# Predictions of a model fitted to DFT

[ML-r2SCAN+rVV10] amorphous Ta89Ge11 oxide (remark: a learned potential made the glass): formation energy = -2.90 eV/atom
[ML-r2SCAN+rVV10] amorphous Hf54Ni38Ta8 oxide (remark: a learned potential made the glass): formation energy = -3.13 eV/atom
[ML-r2SCAN+rVV10] amorphous Sr28.7Al19.1O41.7N10.4 (remark: a learned potential made the glass): formation energy = -2.74 eV/atom
[ML-r2SCAN+rVV10] amorphous gallium-arsenic-antimony-sulfur (3 at.% Ga, 7 at.% As, 9 at.% Sb and 81 at.% S) (remark: a learned potential made the glass): formation energy = -0.03 eV/atom
[ML-r2SCAN+rVV10] amorphous Si28.4B4.7Al3.3O52.7N10.8 (remark: a learned potential made the glass): formation energy = -2.54 eV/atom
[ML-r2SCAN meta-GGA] amorphous Co38Al48B14 (remark: a learned potential made the glass): formation energy = -0.17 eV/atom
[ML-r2SCAN+rVV10] amorphous Si12.3Bi11.6Hf11.3O64.7 (remark: a learned potential made the glass): formation energy = -2.74 eV/atom
[ML-r2SCAN+rVV10] amorphous Hf78Pb15Si7 oxide (remark: a learned potential made the glass): formation energy = -3.41 eV/atom
[ML-r2SCAN+rVV10] amorphous Mo70W30 oxide (remark: a learned potential made the glass): formation energy = -2.19 eV/atom
[ML-r2SCAN+rVV10] amorphous Zr24.5Hf6.9Ta1.7O66.9 (remark: a learned potential made the glass): formation energy = -3.64 eV/atom
[ML-r2SCAN+rVV10] amorphous germanium-boron-nitrogen (85 at.% Ge, 5 at.% B and 10 at.% N, density 2.483 g/cm³) (remark: a learned potential made the glass): formation energy = 0.28 eV/atom
[ML-r2SCAN+rVV10] amorphous Si61Al28B11 oxynitride with 40% N (remark: a learned potential made the glass): formation energy = -2.14 eV/atom